ML estimates for known or invented materials (not first-principles results).

| Compound | Space group | Case | Theory | Remark | Result |
|---|---|---|---|---|---|
| PbC<sub>4</sub>NH<sub>5</sub>S<sub>2</sub> | No. 2 | - | ML-r2SCAN | - | bulk modulus 15.2 GPa |
| Ag<sub>5</sub>PuO<sub>5</sub> | No. 12 | - | ML-r2SCAN | - | mean electron effective mass 3.2 electron masses |
| ZnNi<sub>2</sub>O<sub>4</sub> | No. 2 | - | ML-r2SCAN | - | shear modulus 65 GPa |
| Mo2CoSi | P42/mmc | - | ML-PBEsol | - | estimated band gap 0.00 eV |
| Rb<sub>2</sub>Te<sub>3</sub> | No. 62 | H at an interstitial site (H<sub>i</sub>) | ML-r2SCAN+rVV10 with HSE06 band edges | further charges may be stable | transition level above valence band (+1/0) 0.62 eV |
| cubic carbon(110) covered by orthorhombic dicalcium stannide (001), fit 3 | - | - | ML-r2SCAN+rVV10 | this method failed a lab check | work of separation 2.33 J/m² |
| Ba<sub>8</sub>CoBi<sub>3</sub>Hf<sub>8</sub>N<sub>32</sub> | No. 75 | - | ML-r2SCAN+U | - | shear modulus 55 GPa |
| Sr2Pr2O5 | C2 | - | ML-r2SCAN | - | mean electron effective mass 0.81 electron masses |
| HfSnO<sub>3</sub> | No. 148 | (01-15) surface, from the bulk band edges | ML-r2SCAN+rVV10 | - | ionization potential 5.27 eV |
| orthorhombic lead zirconate (100)/cubic silicon(100) stack | - | - | ML-r2SCAN+rVV10 with HSE06 band edges | - | valence offset (film less substrate) -1.17 eV |
| Al<sub>0.375</sub>Ga<sub>0.625</sub>P/Al<sub>0.5</sub>Ga<sub>0.5</sub>P heterojunction on a (001) GaP substrate | - | - | ML-HSE06 + SOC | this method failed a lab check | hole barrier from the first layer into the second 0.08 eV |
| amorphous La0.7Zr0.3O1.65 on monolayer MoS2 | - | - | ML-r2SCAN with hybrid band edges | a learned potential made the glass; this method failed a lab check | electron barrier 3.58 eV |
| ZrAg/aluminum antimonide (110) | - | - | ML-r2SCAN with HSE06 band edges | this method failed a lab check | electron barrier 0.81 eV |
| cubic strontium sulfide (100) covered by hexagonal ruthenium(0001) | - | - | ML-r2SCAN+rVV10 | this method failed a lab check | work of separation 1.16 J/m² |
| C7H7CuINO | P212121 | - | ML-r2SCAN | - | static dielectric constant 4.81 |
| LaIr<sub>2</sub>/gallium phosphide (110) | - | - | ML-r2SCAN | - | interface energy 0.22 J/m² |
| ZnHf<sub>2</sub>O<sub>5</sub> | No. 63 | (001) surface, from the bulk band edges | ML-HSE06 | - | ionization potential 7.10 eV |
| Cs4Li2HgBr4F4 | C2/c | at 300 K | ML-r2SCAN+rVV10 | - | isotopically pure lattice thermal conductivity 0.41 W/(m K) |
| ML zirconium trisulfide/Ti<sub>2</sub>CCl<sub>2</sub> | - | - | ML-r2SCAN+rVV10 with HSE06 band edges | this method failed a lab check | electron barrier 0.23 eV |
| Al<sub>2</sub>Cd<sub>2</sub>TcCl<sub>14</sub> | No. 163 | - | ML-r2SCAN+rVV10 | - | shear modulus 8.9 GPa |
| rhombohedral PdCoO<sub>2</sub>(01-12) covered by fcc aluminum(100) | - | - | ML-r2SCAN+rVV10 | this method failed a lab check | work of separation 2.78 J/m² |
| Ta3NbC3 | Cmcm | - | ML-r2SCAN | - | resistivity at 300 K 31.8 μΩ cm |
| Al<sub>23</sub>PtLi<sub>8</sub>N<sub>32</sub> | No. 1 | - | ML-r2SCAN | - | electronic permittivity by r2SCAN 5.49 |
| Hf<sub>3</sub>TiSn<sub>2</sub>C<sub>2</sub> | No. 166 | - | ML-r2SCAN+rVV10 | - | estimated band gap 0.00 eV |